crystal & space group & case & theory & specific surface energy [J m⁻²] \\
\hline
triclinic BaBiLaO₆Sr(112̄) slab & P1̄ & - & ML-r2SCAN+rVV10 & 1.1 \\
monoclinic palladium monosilicide (PdSi) & C2/m & (201̄) facet & ML-r2SCAN & 1.2 \\
orthorhombic Au₃Tb₃Zn₈(110) slab & Immm & - & ML-r2SCAN & 1.2 \\
cubic CoSn₃(100) slab & Fm3̄m & - & ML-r2SCAN & 0.5 \\
Sr7HfGe6O21 & R-3 & (01-12) surface & ML-r2SCAN & 1.1 \\
monoclinic Mg₅P₂Te₂(010) slab & P2₁/m & - & ML-r2SCAN+rVV10 & 0.6 \\
Lu2TeAl3 & R-3m & (01-15) surface & ML-r2SCAN & 1.0 \\
monoclinic Cs₅ReS₆(001) slab & C2/m & - & ML-r2SCAN+rVV10 & 0.3 \\
trigonal MnNiTe₂(112̄2) slab & P3̄m1 & - & ML-r2SCAN & 0.5 \\
triclinic Cd₃K₈O₄Se₆W(111̄) slab & P1̄ & - & ML-r2SCAN & 0.3 \\
TmZnGa & P63mc & (10-10) surface & ML-r2SCAN & 1.7 \\
tetragonal AgCuHgTe₄Y(114) slab & I4̄ & - & ML-r2SCAN & 0.3 \\